Estimates for ideal, clean interfaces

VIr3(100)/SmRh(110); ML-r2SCAN+rVV10; ideal work of separation: 4.2 J/m²
Pm-3m YPt3(100) on I41md NbAs(103); ML-r2SCAN+rVV10; ideal work of separation: 3.1 J/m²
Y(0001)/Pt-terminated PtCoO2(0001) stack; ML-r2SCAN+rVV10 (remark: this method has passed no lab check, and failed one on pairs that react); ideal work of separation: 5.9 J/m²
Ag2BaSnSe4(010)/CaMg2Sb2(10-11); ML-r2SCAN+rVV10; ideal work of separation: 0.4 J/m²
NbPd3(112)/LaRu2(111); ML-r2SCAN+rVV10; ideal work of separation: 3.1 J/m²
Pm-3m VRh3(111) on P63/mmc Ti3SiC2(0001); ML-r2SCAN+rVV10; ideal work of separation: 5.2 J/m²
HfGe2(010)/Cu3VS4(110); ML-r2SCAN+rVV10 (remark: this method failed a lab check: work of separation); ideal work of separation: 1.2 J/m²
ScPd3(100)/SiSe2(110); ML-r2SCAN+rVV10 (remark: this method failed a lab check: work of separation); ideal work of separation: 1 J/m²
CaGeN2(101)/Be2C(111); ML-r2SCAN+rVV10; ideal work of separation: 1.1 J/m²
tetragonal PbTiO3(100)/InGaP2(001) [zincblende (100)]; ML-r2SCAN+rVV10; ideal work of separation: 1.3 J/m²
P4/mmm MnIr(101) on Pm-3n V3Si(100); ML-r2SCAN+rVV10; ideal work of separation: 4.5 J/m²
CuInSe2(110)/AgInS2(110); ML-r2SCAN+rVV10; ideal work of separation: 1.1 J/m²
I4/m Ti5Te4(110) on Pm-3m TiIr3(100); ML-r2SCAN+rVV10; ideal work of separation: 2.7 J/m²
Ti2GaN(0001)/LaMg3(110); ML-r2SCAN+rVV10; ideal work of separation: 2.8 J/m²
TaN(10-10) (P-62m)/hexagonal NbN(10-10); ML-r2SCAN+rVV10; ideal work of separation: 3.7 J/m²
Fm-3m Ag(110) on Fm-3m Ir(111); ML-r2SCAN+rVV10; ideal work of separation: 2.9 J/m²
CoPt(100)/Na2O(111); ML-r2SCAN+rVV10 (remark: this method failed a lab check: work of separation); ideal work of separation: 0.8 J/m²
ZrTe(10-10)/TlCl(100); ML-r2SCAN+rVV10 (remark: this method failed a lab check: work of separation); ideal work of separation: 0.3 J/m²
TaSb2(10-1)/TmAu(110); ML-r2SCAN+rVV10; ideal work of separation: 1.8 J/m²
Zr(0001)/CaWO4(001) stack; ML-r2SCAN+rVV10 (remark: this method failed a lab check: a work of adhesion's change between two substrates); ideal work of separation: 2.2 J/m²
Bi3Se4(0001)/Pd4Se(001); ML-r2SCAN+rVV10; ideal work of separation: 2 J/m²
YCo5(10-10)/SnSe(100) (Pnma); ML-r2SCAN+rVV10 (remark: this method failed a lab check: work of separation); ideal work of separation: 2 J/m²
Ta2Ni(110)/SrAg5(0001); ML-r2SCAN+rVV10; ideal work of separation: 2.9 J/m²
R-3m BaTiF6(10-10) on I-43d Sc4C3(100); ML-r2SCAN+rVV10; ideal work of separation: 1.6 J/m²